Machine-learning estimates, not calculations

Formula; Functional; Remark; Work of interfacial separation [J m-2]
Pnma NdRhO3(100) covered by Fd-3m MgSc2S4(110); estimated r2SCAN+rVV10; -; 1.9
I4/mmm Hf3Te2(001) covered by Pm-3m ScAl3(100); estimated r2SCAN+rVV10; -; 0.7
I-42d AgAlS2(101) covered by Fm-3m Cu(111); estimated r2SCAN+rVV10; this method failed a lab check: work of separation; 1.4
P63/mmc Ru(0001) covered by I4/mmm VNi3(101); estimated r2SCAN+rVV10; -; 5.3